ML-r2SCAN gives the (10-17) surface of Cr3Ti2P (space group R3m) a surface formation energy of 2.60 J m⁻². ML-r2SCAN gives a (100) slab of AlPO₄ (space group P2₁3) a surface formation energy of 1.00 J m⁻². ML-r2SCAN gives a (20-21) slab of LiAgTiF₆ (space group P321) a surface formation energy of 0.32 J m⁻². ML-r2SCAN gives a (0001) slab of Zr₆OS₂ (space group P-31m) a surface formation energy of 1.49 J m⁻².